Task: estimate the ML-DFT-r2SCAN result for HfFe₄Ge₆ (No. 38).
Answer: resistivity at 300 K 125 μΩ cm

Task: estimate the ML-DFT-r2SCAN result for Sr₆Zn₃Ag₃Ru₄O₁₈ (No. 139) (remark: without LO-TO splitting).
Answer: highest zone-center phonon frequency 715 cm⁻¹